Properties predicted by machine learning for real and hypothetical materials.

- P63/mmc Zr3Al3C5(0001) on Fm-3m CaO(100): ML-r2SCAN+rVV10 with HSE06 band edges (remark: this method failed a lab check) electron barrier height 1.07 eV
- Heusler YAg2In, pair of Ag_In and In_Ag antisite defects, charge: 0: ML-DFT-r2SCAN formation energy of a close antisite pair 0.88 eV
- Mg2Al2S5 [#66]: ML-r2SCAN+rVV10 hole eff. mass 1.59 m0
- LaPtGe2 [Cmcm], neutral La vacancy, La-rich: ML-DFT-r2SCAN energy of formation 4.59 eV